Estimates for ideal, clean interfaces

P6/mmm scandium diboride (11-20)/P4/nmm zirconium silicon selenide (001) stack by surrogate r²SCAN+rVV10 => work of separation 1.1 J/m^2
Pm-3m BaMoO3(100)/P4/mmm CuAu(101) stack by surrogate r²SCAN+rVV10 => work of separation 1.63 J/m^2
P-6m2 molybdenum phosphide (10-10)/R-3c nickel carbide (10-14) stack by surrogate r²SCAN+rVV10 => work of separation 3.99 J/m^2
zirconium(0001) coating on hafnium silicate (100) (zircon structure) by surrogate r²SCAN+rVV10 (remark: this method failed a lab check: a work of adhesion's change between two substrates) => work of separation 1.73 J/m^2
R-3c titanium(III) oxide (0001)/P-3m1 discandium carbide (0001) stack by surrogate r²SCAN+rVV10 => work of separation 1.73 J/m^2
Im-3m tantalum(110)/Pnma La2TiO5(001) stack by surrogate r²SCAN+rVV10 (remark: this method failed a lab check: work of separation) => work of separation 2 J/m^2
P42/mnm zinc antimonate (100)/P4/nmm lanthanum fluorosulfide (001) stack by surrogate r²SCAN+rVV10 => work of separation 0.88 J/m^2
I4/mcm titanium diantimonide (110)/Cm ScAl3N4(010) [wurtzite (11-20)] stack by surrogate r²SCAN+rVV10 (remark: this method failed a lab check: work of separation) => work of separation 1.31 J/m^2
P-62m Pt2Ge(10-10)/Im-3m niobium(100) stack by surrogate r²SCAN+rVV10 => work of separation 4.85 J/m^2
C2/m barium bismuthate (10-1)/Fm-3m SnF3(110) stack by surrogate r²SCAN+rVV10 => work of separation 1.57 J/m^2
P4/mbm Hf3Si2(110) on Cmm2 V2MoO8(010) by surrogate r²SCAN+rVV10 (remark: this method failed a lab check: work of separation) => work of separation 4.69 J/m^2
P63/mcm Zr5Si3(0001)/Fm-3m potassium oxide (111) stack by surrogate r²SCAN+rVV10 (remark: this method failed a lab check: work of separation) => work of separation 1.97 J/m^2
Fm-3m silver(111)/Pbca zinc monoarsenide (100) stack by surrogate r²SCAN+rVV10 (remark: this method failed a lab check: work of separation) => work of separation 1.15 J/m^2
cerium(111) coating on tungsten monoboride (112) (α-MoB structure) by surrogate r²SCAN+rVV10 (remark: this method has passed no lab check, and failed one on pairs that react) => work of separation 3.49 J/m^2
P4/mmm NbIr(110)/Fm-3m potassium hexachloropalladate(IV) (110) stack by surrogate r²SCAN+rVV10 (remark: this method failed a lab check: work of separation) => work of separation 1.92 J/m^2
Im-3m chromium(110)/I-42d copper indium diselenide (101) stack by surrogate r²SCAN+rVV10 (remark: this method failed a lab check: work of separation) => work of separation 2.26 J/m^2
ruthenium(0001) coating on titanium dioxide (101) (anatase structure) by surrogate r²SCAN+rVV10 (remark: this method failed a lab check: a work of adhesion's change between two substrates) => work of separation 1.35 J/m^2
P4/mmm MnGa(001)/R-3m potassium lanthanum sulfide (10-14) stack by surrogate r²SCAN+rVV10 (remark: this method failed a lab check: work of separation) => work of separation 0.97 J/m^2
F-43m ScPdSb(110) on F-43m CdSe(100) by surrogate r²SCAN+rVV10 => work of separation 1.6 J/m^2
Pm-3m MgAg(110) on Fd-3m Si(110) by surrogate r²SCAN+rVV10 (remark: this method failed a lab check: work of separation) => work of separation 2.1 J/m^2
Pm-3m cobalt aluminide (110)/P63/mmc scandium monotelluride (10-10) stack by surrogate r²SCAN+rVV10 => work of separation 1.32 J/m^2
lanthanum(111) coating on alumina(100) (β-gallia structure) by surrogate r²SCAN+rVV10 (remark: this method failed a lab check: a work of adhesion's change between two substrates) => work of separation 0.66 J/m^2
I4/mmm diplatinum silicide (100)/P-6m2 tantalum nitride (11-20) stack by surrogate r²SCAN+rVV10 => work of separation 3.18 J/m^2
Fm-3m zirconium carbide (100)/Fm-3m sodium oxide (111) stack by surrogate r²SCAN+rVV10 (remark: this method failed a lab check: work of separation) => work of separation 0.61 J/m^2